- K2US4 (I4/mmm): ML-r²SCAN+rVV10 hole mass 1.0 m₀
- DyCuMo2O8 (P-4m2): ML-r2SCAN hole mass 6 m₀
- SrHfP2 (P21): ML-HSE06 with spin-orbit coupling where it matters, averaged at 300 K, over all directions average hole effective mass (HSE06) 0.5 m₀
- BaMgSbH (P3m1): ML-r²SCAN+rVV10 hole mass 0.7 m₀
- RbAs2S4 (P-1): ML-r²SCAN+rVV10 hole mass 1.4 m₀
- Mn2P3O11 (P212121): ML-r²SCAN+U hole mass 8 m₀
- Mg2NbVO6 (R3): ML-r²SCAN+U hole mass 11 m₀
- Fe3Ag3B3TeO14 (C2/c): ML-r²SCAN+U hole mass 5 m₀
- ZnRh2Te4 (Fd-3m): ML-r²SCAN+rVV10 hole mass 1.2 m₀
- K2TeSe4 (C2/m): ML-r²SCAN+rVV10 hole mass 0.7 m₀
- CsLi7Ce3Cd2P8 (C2221): ML-r2SCAN hole mass 1.2 m₀
- Y6Si2Te9Se4 (Pnma): ML-r2SCAN hole mass 0.8 m₀
- Bi2ZnZrO6 (R3): ML-r²SCAN+rVV10 hole mass 3 m₀
- NaZr3Tl2AgO8 (P-3): ML-r2SCAN hole mass 1.5 m₀
- Mg6BeZnS8 (C2/m): ML-r²SCAN+rVV10, without spin-orbit coupling, averaged at 300 K, over all directions avg. mh* 1.1 m₀
- GaAsO3 (Pcca): ML-r2SCAN hole mass 1.3 m₀
- LaMnInS3 (P21/m): ML-r²SCAN+rVV10 hole mass 1.7 m₀
- C10H4Cl2N2S (P-1): ML-r²SCAN+rVV10 hole mass 4 m₀
- Cu2HfO3 (P21/c): ML-HSE06 hole mass 4 m₀
- CaAs2S6 (C2/c): ML-r2SCAN hole mass 1.4 m₀
- K2Ag2PaSe4 (C2/m): ML-r²SCAN+rVV10 hole mass 11 m₀
- NaTlCd2Te4 (P-1): ML-r²SCAN+rVV10 hole mass 0.7 m₀
- CsRb2TeF (P4/mmm): ML-r²SCAN+rVV10 hole mass 0.9 m₀
- NdIrPaO6 (P312): ML-r2SCAN hole mass 5 m₀